Estimates for ideal, clean interfaces

fcc Pb(111) on top of rock-salt TbN(100)
functional: ML-predicted r2SCAN+rVV10
remark: this method failed a lab check: work of separation
W_sep: 0.8 J/m^2

fcc Al(111) on top of B2 YAg(111)
functional: ML-predicted r2SCAN+rVV10
W_sep: 2.1 J/m^2

cubic Sc3InN(110) on top of rutile RuO2(110)
functional: ML-predicted r2SCAN+rVV10
W_sep: 4.4 J/m^2

P6/mmm HfB2(10-11) on I-42d CuGaTe2(110)
functional: ML-predicted r2SCAN+rVV10
remark: this method failed a lab check: work of separation
W_sep: 1.5 J/m^2

P-6m2 TaN(11-20) on Pm-3m TmAu(111)
functional: ML-predicted r2SCAN+rVV10
W_sep: 3.2 J/m^2

Fm-3m Cu(110) on Pa-3 ZnSe2(110)
functional: ML-predicted r2SCAN+rVV10
remark: this method failed a lab check: work of separation
W_sep: 1.9 J/m^2

hcp Os(0001) on top of rhombohedral ZnSnF6(01-12)
functional: ML-predicted r2SCAN+rVV10
remark: this method failed a lab check: work of separation
W_sep: 0.7 J/m^2

WC-type ZrTe(10-10) on top of cubic RbCaF3(110)
functional: ML-predicted r2SCAN+rVV10
remark: this method failed a lab check: work of separation
W_sep: 0.4 J/m^2

tetragonal Sn(100) on top of hexagonal YB2(11-20)
functional: ML-predicted r2SCAN+rVV10
W_sep: 1.9 J/m^2

trigonal CaMg2Bi2(0001) on top of zinc-blende BeTe(110)
functional: ML-predicted r2SCAN+rVV10
W_sep: 0.5 J/m^2

Sr(001) on LaB6(111) (calcium hexaboride structure)
functional: ML-predicted r2SCAN+rVV10
remark: this method has passed no lab check, and failed one on pairs that react
W_sep: 1.3 J/m^2

CaCu5-type ThIr5(10-10) on top of fluorite-type PrH2(111)
functional: ML-predicted r2SCAN+rVV10
W_sep: 3.4 J/m^2

I4/m Nb5Te4(100) on P6/mmm YGa2(11-20)
functional: ML-predicted r2SCAN+rVV10
W_sep: 1 J/m^2

tetragonal NbPd3(112) on top of orthorhombic LaGaO3(110)
functional: ML-predicted r2SCAN+rVV10
remark: this method failed a lab check: work of separation
W_sep: 2 J/m^2

monoclinic Ni3Sn4(100) on top of orthorhombic PtSi(101)
functional: ML-predicted r2SCAN+rVV10
W_sep: 2.9 J/m^2

P-43m Cu3VSe4(110) on Pbca ZnAs(010)
functional: ML-predicted r2SCAN+rVV10
W_sep: 0.9 J/m^2